Surrogate-model predictions

Task: estimate the surrogate r2SCAN+rVV10 result for Fe(110) (Im-3m) grown on CdAs2(110) (I4122) (remark: this method failed a lab check: work of separation).
Answer: work of separation 2 J/m²

Q: What does surrogate r2SCAN+rVV10 give for RuSb2(010) (Pnnm) grown on Ge(100) (Fd-3m)?
A: The work of separation is 1.8 J/m².